Estimated by a model fitted to DFT

Formula  Case  Functional  Remark  Result
monoclinic HfO2  carbon in place of one oxygen atom paired with molybdenum substituting for hafnium  ML-predicted HSE06  shallow levels aren't counted  -2/-3 charge-state transition energy above the VBM 5.41 eV
3C-SiC  nearest-neighbor pair of Y in place of one C atom and a S atom occupying a C site  ML-estimated HSE06  -  binding energy associated with S_C(+2) + Y_C(0) → S_C–Y_C(+2) 0.28 eV